Task: estimate the ML-hybrid DFT (HSE06) result for the P vacancy (V_P) in ZnP2 (Pbam) (remark: further charges may be stable).
Answer: (0/-) thermodynamic transition level above the valence band edge 1.1 eV

Q: What does ML-hybrid DFT (HSE06) give for the Sn vacancy (V_Sn) in Li2Sn2Te3 (R-3m) (remark: further charges may be stable)?
A: The (0/-) thermodynamic transition level above the valence band edge is 0.0 eV.

Q: What does ML-r²SCAN with HSE06 band edges give for an Al substitutional on Si (Al_Si) in Cu2MgSiTeSe3 (Cm) (remark: further charges may be stable)?
A: The (0/-) thermodynamic transition level above the valence band edge is 0.1 eV.

Task: estimate the ML-hybrid DFT (HSE06) result for a C substitutional on O (C_O) in Sn3O4 (P42/mbc) (remark: further charges may be stable).
Answer: (0/-) thermodynamic transition level above the valence band edge 0.9 eV

Q: What does ML-r²SCAN with HSE06 band edges give for a Mg substitutional on Ga (Mg_Ga) in GaBN2 (P21) (remark: further charges may be stable)?
A: The (0/-) thermodynamic transition level above the valence band edge is 0.8 eV.

Q: What does ML-r²SCAN with HSE06 band edges give for a N substitutional on O (N_O) in YOF (R-3m) (remark: further charges may be stable)?
A: The (0/-) thermodynamic transition level above the valence band edge is 2.4 eV.

Task: estimate the ML-DD-RSH-CAM result for a Li substitutional on Be (Li_Be) in BeSN2 (I-4m2) (remark: further charges may be stable).
Answer: (0/-) thermodynamic transition level above the valence band edge 0.8 eV

Q: What does ML-r²SCAN+rVV10 with HSE06 band edges give for the Sb vacancy (V_Sb) in Na5WSbS8 (P-4) (remark: further charges may be stable)?
A: The (0/-) thermodynamic transition level above the valence band edge is 1.9 eV.

Q: What does ML-r²SCAN+rVV10 with HSE06 band edges give for Ta on Mo's site in MoSeO (P21) (remark: further charges may be stable)?
A: The (0/-) thermodynamic transition level above the valence band edge is 0.2 eV.

Task: estimate the ML-hybrid DFT (HSE06) result for a Tm substitutional on Cu in ordered Na2Al0.75Ga0.25CuF7 (C2/c, monoclinic) (remark: further charges may be stable; 4f levels left out).
Answer: (0/-) thermodynamic transition level above the valence band edge 5.0 eV

Q: What does ML-DD-RSH-CAM give for a C substitutional on O (C_O) in barylite-1O (BaBe2Si2O7) (remark: further charges may be stable)?
A: The (0/-) thermodynamic transition level above the valence band edge is 5.0 eV.

Task: estimate the ML-r²SCAN with HSE06 band edges result for Mg on Ga's site in Zn3GaAlSe6 (R3) (remark: further charges may be stable).
Answer: (0/-) thermodynamic transition level above the valence band edge 0.5 eV

Q: What does ML-r²SCAN with HSE06 band edges give for Li on Cd's site in Ag2CdGeS4 (Pmn21) (remark: further charges may be stable)?
A: The (0/-) thermodynamic transition level above the valence band edge is 0.1 eV.

Q: What does ML-DD-RSH-CAM give for the F vacancy (V_F) in CuMgF4 (Cmc21) (remark: further charges may be stable)?
A: The (0/-) thermodynamic transition level above the valence band edge is 7.5 eV.

Task: estimate the ML-hybrid DFT (HSE06) result for the F vacancy (V_F) in MgSnF6 (R-3) (remark: further charges may be stable).
Answer: (0/-) thermodynamic transition level above the valence band edge 6.0 eV

Task: estimate the ML-hybrid DFT (HSE06) result for a F substitutional on O (F_O) in orthorhombic inverse perovskite Ca3SiO (Pnma) (remark: further charges may be stable).
Answer: (0/-) thermodynamic transition level above the valence band edge 0.8 eV